A fitted model's guesses for possibly hypothetical materials (not simulated directly):

When the In0.9375Ga0.0625As0.875P0.125/InxAl1−xAs (x = 0.25) heterojunction grown on InP(110) is calculated with ML-HSE06+SOC (remark: this method failed a lab check), the hole barrier from the first layer into the second is 0.4 eV.
We ran ML-HSE06+SOC on the ZnxCd1−xSe (x = 0.25)/InxAl1−xAs (x = 0.25) heterojunction grown on Zn0.25Cd0.75Se(001) (remark: this method failed a lab check) and found that its hole barrier from the first layer into the second is -0.6 eV.
When InAs/Al0.4375Ga0.5625As0.25Sb0.75 on GaAs(001) is calculated with ML-HSE06+SOC (remark: this method failed a lab check), the hole barrier from the first layer into the second is -0.4 eV.
When the In0.375Ga0.625As0.125Sb0.875/Hg0.6875Mg0.3125Se0.8125Te0.1875 heterojunction grown on InP(001) is calculated with ML-HSE06+SOC (remark: this method failed a lab check), the hole barrier from the first layer into the second is 1.0 eV.
When the InAs1−xPx (x = 0.625)/Zn0.5Mg0.5S0.875Te0.125 heterojunction grown on LaAs(001) is calculated with ML-HSE06+SOC (remark: this method failed a lab check), the hole barrier from the first layer into the second is 0.7 eV.
We ran ML-HSE06+SOC on the In0.3125Ga0.6875As0.3125Sb0.6875/In0.125Al0.625Ga0.25Sb heterojunction grown on In0.125Ga0.875As(001) (remark: this method failed a lab check) and found that its hole barrier from the first layer into the second is 0.1 eV.
We ran ML-HSE06+SOC on the InxGa1−xAs (x = 0.0625)/GaAs1−xPx (x = 0.0625) heterojunction grown on InP(001) (remark: this method failed a lab check) and found that its hole barrier from the first layer into the second is 0.0 eV.
When the In0.375Ga0.625As0.5P0.5/GaAs1−xSbx (x = 0.375) heterojunction grown on InP(110) is calculated with ML-HSE06+SOC (remark: this method failed a lab check), the hole barrier from the first layer into the second is -0.4 eV.